These calculated values have been blurred a little, so none is exact.

Turning to Li as an interstitial at the interface of Si0.75Ge0.25 on Si(001) (1.69×10¹⁴ per cm²) (remark: the alloy is an ordered stand-in), the approximate HSE06 partition energy (inside Si0.75Ge0.25 less inside Si) amounts to about -0.1 eV.
The approximate HSE06 functional places the partition energy (inside Al0.25Ga0.75N less inside GaN) for Se replacing N at the interface between Al₀.₂₅Ga₀.₇₅N and the GaN(0001) substrate (2D concentration of 2.85×10¹⁴ atoms per cm²) at about 0.3 eV.
For Cl in an interfacial interstitial site of the Si₀.₇₅Ge₀.₂₅/Si(001) heterostructure (2D concentration of 1.69×10¹⁴ atoms per cm²) (remark: the alloy is an ordered stand-in), the partition energy (inside Si0.75Ge0.25 less inside Si) expected from approximate r²SCAN is about -0.13 eV.
Approximate r²SCAN partition energy (inside In0.5Al0.5As less inside InP) for Al- or In-site Mn at the In₀.₅Al₀.₅As-on-InP(001) interface (2D concentration of 1.43×10¹⁴ atoms per cm²): 0.0 eV.
According to approximate HSE06, the partition energy (inside Si0.5Ge0.5 less inside Si) for Pb replacing Ge or Si at the interface between Si₀.₅Ge₀.₅ and the Si(001) substrate (2D concentration of 1.69×10¹⁴ atoms per cm²) (remark: the alloy is an ordered stand-in) equals 0.02 eV.
Estimated partition energy (inside Si less inside Si0.75Ge0.25) for the Si/Si₀.₇₅Ge₀.₂₅(001) heterojunction with Li incorporated interstitially at the interface (2D concentration of 1.66×10¹⁴ atoms per cm²) (remark: the alloy is an ordered stand-in) (approximate HSE06): about 0.1 eV.
